- V2CoAu3S6 (Amm2): ML-DFT-HSE06 estimated VBM–CBM gap 0.6 eV
- NaInO2 (R32): ML-DFT-HSE06 estimated VBM–CBM gap 3.4 eV
- Ge0.84375Si0.15625/Ge0.71875Si0.28125, coherently strained to (001)-oriented Si0.5Ge0.5: ML-HSE06 + spin-orbit coupling (remark: this method failed a lab check) VBO (Si0.15625Ge0.84375 − Si0.28125Ge0.71875) 0.1 eV
- amorphous 85.1ZrO2·14.9Nb2O5: ML-DFT-r2SCAN (remark: a learned potential made the glass) ε(0) 24
- ScPt2Sn (Cmcm): ML-DFT-r2SCAN plasma frequency 4.1 eV
- largely disordered Zr3Al/a-Al2O3 gate stack, interfacial oxygen 7 nm⁻²: ML-DFT-r2SCAN (remark: a learned potential made the glass; this method failed a lab check) metal gate effective work function 3.5 eV
- NaTaO2F2 (P2_1/c): ML-DFT-r2SCAN effective mass (holes) 4 m0
- Ga2GeO5 (P2/m): ML-DFT-r2SCAN modulus of rigidity (G) 77 GPa